# A fitted model's guesses for real and hypothetical materials (not calculations)

ML-hybrid DFT (HSE06) gives Be3(BO3)2 in Pnnm a n of 1.7.

ML-hybrid DFT (HSE06) gives Hg2PbZnS4 in I-42m a n of 2.8.

ML-r²SCANh, of the electrons alone, at long wavelengths gives monoclinic Hf2(SiN2)F6 in Cm a n of 1.7.

ML-hybrid DFT (HSE06) predicts that monoclinic BaSrCaMoO6 in Cm has a n of 2.0.

ML-hybrid DFT (HSE06) predicts that Sn3WN6 in C2/c has a n of 2.7.

ML-hybrid DFT (HSE06) gives Hf4W4SeO19 in P-1 a n of 2.1.

ML-DFT (r2SCAN) predicts that trigonal Ag2FeAlO4 in P-3m1 has a n of 2.6.

ML-hybrid DFT (HSE06) gives Pr2Ta2O7F2 in C2/m a n of 2.0.